Estimates, from a fitted model

For each compound: ML-estimated static dielectric constant; ML-estimated highest zone-centre phonon frequency [cm⁻¹]
Ca2Er2SiO7 (P-421m): 14 879
LiZnAs2HO7: 8 1568
Na₃GaF₆: 6.4 577
Ba₀.₇₆La₀.₂₄FeO₂.₉: 30 648
KLa₂HO₃: 20 1003
YVS₄: 12 479
Ba₄Sr₃Y₂Sb₆O₂₅: 17 776
InFe₂NbO₆: 21 743